Estimates, from a fitted model

# ML-estimated formation enthalpy per atom [eV/atom]; ML-estimated shear modulus G [GPa]; ML-estimated volume per atom [Å³]; ML-estimated elastic modulus [GPa]; ML-estimated Debye characteristic temperature [K]
Nb2O: -1.4 100 14.04 275 454
LuAs₃Cl₁₂: -1.2 5.9 28.8 15.0 153
Cu₀.₁Cd₀.₉N₀.₉₁: 0.23 41 14.68 107 307
TiTeO₃: -2.2 42 13.93 106 370
Al0.35In0.65N: -0.61 78 13.40 195 494
DySe₂ (dysprosium diselenide): -1.7 38 22.5 96 241
ReRb₂Br₆: -1.2 7.1 32.5 18.1 124
NaH₂ (space group I4/mmm, #139): -0.20 14 11.94 32.0 477
Hg₁₃Nd₃K₂: -0.40 16 25.9 41.8 135
Hf₈O: -0.75 61 20.0 157 222
Cu₇Ta₃: -0.02 78 13.46 210 341
Mo4Os: 0.01 120 15.27 337 412
Er₂Sr₅B₄O₁₄: -3.3 46 13.21 116 420
Au2Sn5: -0.13 17 24.4 50 157
Li₄Ge: -0.34 22 16.04 50 418
Ta₁.₉₆V₀.₀₄H₀.₉₄: -0.11 80 12.90 214 309